Estimates for ideal, clean interfaces

formula & functional & remark & work of separation [J/m²] \\
\hline
film of Fm$\bar{3}$m NiSi$_{2}$ (111) on I$\bar{4}$2d CuPN$_{2}$ (110) & ML-r2SCAN+rVV10 & this method failed a lab check: work of separation & 2.1 \\
film of Pm$\bar{3}$m VIr$_{3}$ (110) on Fm$\bar{3}$m NaCl (100) & ML-r2SCAN+rVV10 & this method failed a lab check: work of separation & 0.7 \\
film of Fm$\bar{3}$m Th (100) on I4/mmm Ca$_{4}$P$_{2}$O (001) & ML-r2SCAN+rVV10 & this method failed a lab check: work of separation & 1 \\
film of Pnma NiGe (101) on Fm$\bar{3}$m Co$_{2}$FeAl (111) & ML-r2SCAN+rVV10 & - & 4.2 \\
film of Fm$\bar{3}$m MgO (100) on Fm$\bar{3}$m SrF$_{2}$ (111) & ML-r2SCAN+rVV10 & - & 0.4 \\
Pm-3m ZrRh3(111) on I4/mcm CoSn2(100) & ML-r2SCAN+rVV10 & - & 2.8 \\
film of Fm$\bar{3}$m Al (100) on P4$_{2}$/mnm MgF$_{2}$ (110) & ML-r2SCAN+rVV10 & this method failed a lab check: work of separation & 0.5 \\
I4/mmm WSi2(101) on P21212 As2SO6(001) & ML-r2SCAN+rVV10 & this method failed a lab check: work of separation & 0.5 \\
film of P4/mmm TiAl (110) on Fm$\bar{3}$m GeTe (110) & ML-r2SCAN+rVV10 & this method failed a lab check: work of separation & 1.9 \\
Zr (0001)/fluorite-structured CeO$_{2}$ (111) stack & ML-r2SCAN+rVV10 & this method failed a lab check: a work of adhesion's change between two substrates & 3.4 \\
F-43m GaAs(100) on Fm-3m LiBr(100) & ML-r2SCAN+rVV10 & - & 0.5 \\
Cmcm BaZnOS(010) on Fm-3m Ba2MgWO6(100) & ML-r2SCAN+rVV10 & - & 0.7 \\
Pm-3m BaMoO3(100) on I41/amd YSi2(001) & ML-r2SCAN+rVV10 & - & 2.4 \\
film of Pm$\bar{3}$m TmAu (110) on F$\bar{4}$3m InP (110) & ML-r2SCAN+rVV10 & this method failed a lab check: work of separation & 1.8 \\
Ca (111)/Sr-terminated cubic perovskite-structured SrVO$_{3}$ (001) stack & ML-r2SCAN+rVV10 & this method has passed no lab check, and failed one on pairs that react & 0.8 \\
R-3c GaF3(0001) on R-3m Ba3P2O8(0001) & ML-r2SCAN+rVV10 & - & 0.5 \\
film of P4$_{2}$/mnm GeO$_{2}$ (101) on Fm$\bar{3}$m PbSe (111) & ML-r2SCAN+rVV10 & - & 0.5 \\
film of I4/mmm Ba$_{2}$ZnN$_{2}$ (001) on P2$_{1}$2$_{1}$2$_{1}$ BaGeO$_{3}$ (001) & ML-r2SCAN+rVV10 & - & 0.7 \\
film of P4$_{2}$/mnm TaO$_{2}$ (110) on I4/mmm Bi$_{2}$O$_{2}$Te (112) & ML-r2SCAN+rVV10 & this method failed a lab check: work of separation & 1.1 \\
film of P4/nmm TaMoN (001) on Fm$\bar{3}$m NaF (100) & ML-r2SCAN+rVV10 & this method failed a lab check: work of separation & 1.6 \\
film of Fm$\bar{3}$m Cs$_{2}$TeCl$_{6}$ (110) on Fm$\bar{3}$m Na$_{2}$Te (110) & ML-r2SCAN+rVV10 & - & 0.3 \\
film of Fd$\bar{3}$m HfMo$_{2}$ (100) on I4/mmm TiAl$_{3}$ (101) & ML-r2SCAN+rVV10 & - & 4.2 \\
C2/c Cu6Sn5(001) on Pm-3m TmAu(110) & ML-r2SCAN+rVV10 & - & 2.2 \\
Pm-3n Mo3Ga(111) on R-3m SmSI(0001) & ML-r2SCAN+rVV10 & this method failed a lab check: work of separation & 0.9 \\